Learned estimates of DFT results for materials that may not exist (not first-principles results).

With ML-r2SCAN meta-GGA, we obtain for BrMnS2 (P63/mmc) an interband ε2 (5 eV) of 5.0.
Calculations on Ta5Ti3C4 (P21) with ML-r2SCAN meta-GGA yield an interband ε2 (5 eV) of 11.
Calculations on NiLa5S4 (I4/mmm) with ML-r²SCAN+rVV10 yield an interband ε2 (5 eV) of 5.3.
With ML-r2SCAN meta-GGA, we obtain for Pt2NiSc3 (P-3m1) an interband ε2 (5 eV) of 14.
Calculations on CaIrMg2 (P63/mmc) with ML-r2SCAN meta-GGA yield an interband ε2 (5 eV) of 3.5.
Calculations on InRu5Sc6 (R3m) with ML-r2SCAN meta-GGA yield an interband ε2 (5 eV) of 12.
With ML-r2SCAN meta-GGA, we obtain for CaPt6Ga4 (P-6m2) an interband ε2 (5 eV) of 6.9.
With ML-r2SCAN meta-GGA, we obtain for Mg3Ag2Ga3 (Cmcm) an interband ε2 (5 eV) of 2.7.
With ML-r2SCAN meta-GGA, we obtain for Zn4PdTa (Cm) an interband ε2 (5 eV) of 10.
Calculations on Ce2O (Cmcm) with ML-r2SCAN meta-GGA yield an interband ε2 (5 eV) of 5.0.
Calculations on Ni12VRu3 (P4/mmm) with ML-r2SCAN meta-GGA yield an interband ε2 (5 eV) of 5.6.
With ML-r2SCAN meta-GGA, we obtain for Na4Au3IrLa2 (P-4m2) an interband ε2 (5 eV) of 4.5.